Machine-learning estimates, not calculations

ML-r2SCAN+rVV10 run on Fm-3m Ir(100) on Fd-3m ZnGa2O4(100) (remark: this method failed a lab check: work of separation) finished: separation work = 2.43 J/m2
ML-r2SCAN+rVV10 run on Pmmn TaNi3(010) on P4/mmm CuAu(001) finished: separation work = 4.27 J/m2
ML-r2SCAN+rVV10 run on C2/c Bi2Ti4O11(20-1) on P63/mmc GaSe(0001) finished: separation work = 0.22 J/m2
ML-r2SCAN+rVV10 run on fcc Ag(100) on an orthorhombic PtGe2(010) substrate finished: separation work = 1.94 J/m2